AgLa4MnO8 (Cmmm), (201) surface; ML-r2SCAN+U; specific surface energy 0.9 J/m²
amorphous HfO2–W3V interface, with 7 interfacial O atoms per nm²; ML-r²SCAN (remark: a learned potential made the glass; this method failed a lab check); effective gate work function φm,eff 4.2 eV
Cd3ZnTe4 (P-43m), substitutional lithium impurity at the zinc site; ML-r2SCAN+rVV10 with HSE06 band edges (remark: further charges may be stable); (0/1−) charge transition level above the VBM 0.1 eV
melt-quenched amorphous As-Te-Se (21 at.% Te and 18 at.% Se, balance As); ML-r2SCAN+rVV10 (remark: a learned potential made the glass); mass density 4.9 g/cm3